Crystal, Symmetry, Case, Functional, Formation energy of a close antisite pair [eV]
LaPt2B, "P6_222, no. 180", "single B ↔ Pt site swap, charge: 0", ML-r2SCAN, 2.50
GaAl3Sb4, "P-43m, no. 215", "single Al ↔ Ga site swap, charge: 0", ML-r2SCAN+rVV10, -0.05
ThSnF5, "C2/c, no. 15", "single Th ↔ Sn site swap, charge: 0", ML-r2SCAN+U, 1.57
LiSi3N4, "Pbcn, no. 60", "single Si ↔ Li site swap, charge: 0", ML-r2SCAN, 4.83
BaSr2Ca2O5, "P2_1, no. 4", "single Ba ↔ Ca site swap, charge: 0", ML-r2SCAN, 0.50
ScV3O9, "C2/c, no. 15", "single Sc ↔ V site swap, charge: 0", ML-r2SCAN, 2.76
Th5PdZn4, "P4/mmm, no. 123", "single Zn ↔ Pd site swap, charge: 0", ML-r2SCAN, -0.06
Cu3Mg, "Pm-3m, no. 221", "single Mg ↔ Cu site swap, charge: 0", ML-r2SCAN, 0.42
BaRh2Si2, Cmcm, "Rh and Si on each other's sites, charge: 0", ML-r2SCAN, 3.59
YScVCu2TeO2, "Pmma, no. 51", "single Cu ↔ Sc site swap, charge: 0", ML-r2SCAN, 3.41
Zr3SnO8, "P-43m, no. 215", "single Sn ↔ Zr site swap, charge: 0", ML-r2SCAN, 0.77
Mg3Ti2Si4Se9, "P6_3/mmc, no. 194", "single Mg ↔ Ti site swap, charge: 0", ML-r2SCAN, 0.55
Pt3Sn, "Pm-3m, no. 221", "single Pt ↔ Sn site swap, charge: 0", ML-r2SCAN, 1.98
ZnAlPSe, P3m1, "P and Zn on each other's sites, charge: 0", ML-r2SCAN+rVV10, 3.77
Sc3PdGe3, "C2/m, no. 12", "single Pd ↔ Ge site swap, charge: 0", ML-r2SCAN, 1.12
Ga7AlSb8, F-43m, "Al and Ga on each other's sites, charge: 0", ML-r2SCAN+rVV10, -0.04
Sc3RhGa3Ge2, "P-62m, no. 189", "single Ga ↔ Ge site swap, charge: 0", ML-r2SCAN, 0.49
PaPt5Si, "P4/mmm, no. 123", "single Pt ↔ Pa site swap, charge: 0", ML-r2SCAN, 3.51
BaInBO2, "I4_1/amd, no. 141", "single B ↔ Ba site swap, charge: 0", ML-r2SCAN+rVV10, 7.10
Hf3VNi8, Amm2, "Hf and Ni on each other's sites, charge: 0", ML-r2SCAN, 1.81
TiFeRuSi, "F-43m, no. 216", "single Fe ↔ Ru site swap, charge: 0", ML-r2SCAN, 0.01
ZrAl2In2Cu2, "P3, no. 143", "single Cu ↔ Zr site swap, charge: 0", ML-r2SCAN, 1.67
Ba2Ta5Ti2AsO20, "C2, no. 5", "single Ti ↔ Ta site swap, charge: 0", ML-r2SCAN, 0.21
Ba3TiO5, "P4/nmm, no. 129", "single Ti ↔ Ba site swap, charge: 0", ML-r2SCAN, 4.53